# Values estimated by a neural network for known or invented materials

ML-r²SCAN+rVV10 run on Hg₃PSe₄I bilayer (remark: this method failed a lab check) finished: work of adhesion (Wad) = 0.305 J m-2
ML-r²SCAN+rVV10 run on BiTeO₄(OH) bilayer (remark: this method failed a lab check) finished: work of adhesion (Wad) = 0.431 J m-2
ML-r²SCAN+rVV10 run on YRhPt₄ bilayer (remark: this method failed a lab check) finished: work of adhesion (Wad) = 0.426 J m-2
ML-r²SCAN+rVV10 run on Ta₂MoS₆ bilayer (remark: this method failed a lab check) finished: work of adhesion (Wad) = 0.368 J m-2
ML-r²SCAN+rVV10 run on LiPH₂O₂ bilayer (remark: this method failed a lab check) finished: work of adhesion (Wad) = 0.153 J m-2
ML-r²SCAN+rVV10 run on CdSO₃(H₂O) bilayer (remark: this method failed a lab check) finished: work of adhesion (Wad) = 0.349 J m-2
ML-r²SCAN+rVV10 run on Mg₂Al₂Te₅ bilayer (remark: this method failed a lab check) finished: work of adhesion (Wad) = 0.227 J m-2
ML-r²SCAN+rVV10 run on PdSe bilayer (remark: this method failed a lab check) finished: work of adhesion (Wad) = 0.573 J m-2